formula  symmetry  method  photovoltaic efficiency limit of a 0.5 μm film from direct optical transitions [%]
Bi3Na5O6  #1  ML-r²SCAN shifted to the HSE06 gap  19.3